Machine-learning estimates, not calculations

estimated r2SCAN+rVV10 predicts that tetragonal zirconium silicon selenide (001) covered by orthorhombic titanium digermanide (010) has a work of separation W_sep of 0.57 J/m^2.

estimated r2SCAN+rVV10 predicts that rhombohedral bismuth selenide (0001) covered by hexagonal zirconium(0001) (remark: this method failed a lab check: work of separation) has a work of separation W_sep of 2.54 J/m^2.

estimated r2SCAN+rVV10 predicts that Ba(110) on CaO(110) (rock salt structure) (remark: this method failed a lab check: a work of adhesion's change between two substrates) has a work of separation W_sep of 1.11 J/m^2.

estimated r2SCAN+rVV10 predicts that I4/mmm In(110) on C2 Ni5Ge3(110) has a work of separation W_sep of 2.2 J/m^2.